Machine-learning estimates, not calculations

estimated HSE06 gives a nearest-neighbor Mn$_\text{Hf}$–O$_\text{i}$ pair in monoclinic hafnium dioxide a complex binding energy (energy released on pairing) for Mn$_\text{Hf}$ (q = -1) + O$_\text{i}$ (q = -2) → (Mn$_\text{Hf}$–O$_\text{i}$) (q = -3) of 0.16 eV.
ML-estimated HSE06 predicts that Al on Ga's site next to Cl on N's site in wurtzite GaN (space group P63mc) has a complex binding energy (energy released on pairing) for Al$_\text{Ga}$ (q = 0) + Cl$_\text{N}$ (q = 0) → (Al$_\text{Ga}$–Cl$_\text{N}$) (q = 0) of 0.15 eV.
surrogate HSE06 predicts that a nearest-neighbor Ta$_\text{Mo}$–Na$_\text{i}$ pair in 2H-molybdenum(IV) sulfide (space group P6$_{3}$/mmc) has a complex binding energy (energy released on pairing) for Ta$_\text{Mo}$ (q = -1) + Na$_\text{i}$ (q = +1) → (Ta$_\text{Mo}$–Na$_\text{i}$) (q = 0) of 0.38 eV.
ML-predicted HSE06 gives a nearest-neighbor B$_\text{C}$–Mg$_\text{Si}$ pair in 4H-carborundum a complex binding energy (energy released on pairing) for neutral pair from neutral constituents of 1.4 eV.
ML-estimated HSE06 predicts that a nearest-neighbor Al$_\text{In}$–B$_\text{In}$ pair in bixbyite indium sesquioxide has a complex binding energy (energy released on pairing) for Al$_\text{In}$ (q = +1) + B$_\text{In}$ (q = +1) → (Al$_\text{In}$–B$_\text{In}$) (q = +2) of 0.27 eV.
surrogate HSE06 predicts that a nearest-neighbor Ti$_\text{Mg}$–Ti$_\text{Mg}$ pair in magnesia has a complex binding energy (energy released on pairing) for Ti$_\text{Mg}$ (q = +2) + Ti$_\text{Mg}$ (q = +2) → (Ti$_\text{Mg}$–Ti$_\text{Mg}$) (q = +4) of -1.71 eV.
surrogate HSE06 predicts that the complex formed by an As substitutional on Ga and interstitial vanadium in monoclinic gallia has a complex binding energy (energy released on pairing) for As$_\text{Ga}$ (q = +2) + vanadium$_\text{i}$ (q = +3) → (As$_\text{Ga}$–vanadium$_\text{i}$) (q = +5) of -1.65 eV.
ML-predicted HSE06 predicts that a nearest-neighbor Mn$_\text{In}$–P$_\text{Ga}$ pair in CuAu-type InGaAs$_{2}$ (compositionally ordered alloy) has a complex binding energy (energy released on pairing) for Mn$_\text{In}$ (q = -1) + P$_\text{Ga}$ (q = +2) → (Mn$_\text{In}$–P$_\text{Ga}$) (q = +1) of 0.55 eV.
ML-HSE06 predicts that a nearest-neighbor Ta$_\text{Al}$–Mn$_\text{i}$ pair in α-aluminium oxide (space group R$\bar{3}$c) has a complex binding energy (energy released on pairing) for Fermi energy at mid-gap of -0.18 eV.
estimated HSE06 predicts that a nearest-neighbor K$_\text{Sn}$–Ti$_\text{Sn}$ pair in rutile stannic oxide has a complex binding energy (energy released on pairing) for Fermi energy at mid-gap of 0.91 eV.
surrogate HSE06 predicts that Sc on Zr's site next to interstitial Cr in HfZrO4 (space group Pc) (an ordered alloy) has a complex binding energy (energy released on pairing) for Fermi energy at mid-gap of 0.68 eV.
estimated HSE06 predicts that a nearest-neighbor Ba$_\text{Ga}$–Cl$_\text{i}$ pair in gallium(III) phosphide has a complex binding energy (energy released on pairing) for Ba$_\text{Ga}$ (q = -1) + Cl$_\text{i}$ (q = 0) → (Ba$_\text{Ga}$–Cl$_\text{i}$) (q = -1) of 0.52 eV.
ML-predicted HSE06 gives Be on Si's site next to F on O's site in Si2N2O (space group Cmc21) a complex binding energy (energy released on pairing) for Be$_\text{Si}$ (q = -1) + F$_\text{O}$ (q = +1) → (Be$_\text{Si}$–F$_\text{O}$) (q = 0) of 2.23 eV.
surrogate HSE06 predicts that a nearest-neighbor Be$_\text{Ge}$–O$_\text{i}$ pair in germanium has a complex binding energy (energy released on pairing) for Be$_\text{Ge}$ (q = -2) + O$_\text{i}$ (q = 0) + 2 h⁺ → (Be$_\text{Ge}$–O$_\text{i}$) (q = 0) of 0.5 eV.
ML-predicted HSE06 predicts that a nearest-neighbor V$_\text{C}$–F$_\text{i}$ pair in carbon (space group Fd$\bar{3}$m) has a complex binding energy (energy released on pairing) for V$_\text{C}$ (q = -1) + F$_\text{i}$ (q = -1) → (V$_\text{C}$–F$_\text{i}$) (q = -2) of 2.84 eV.
estimated HSE06 predicts that a nearest-neighbor Cr$_\text{i}$–Ge$_\text{i}$ pair in alpha-quartz germanium oxide has a complex binding energy (energy released on pairing) for Cr$_\text{i}$ (q = +2) + Ge$_\text{i}$ (q = +2) → (Cr$_\text{i}$–Ge$_\text{i}$) (q = +4) of -2.03 eV.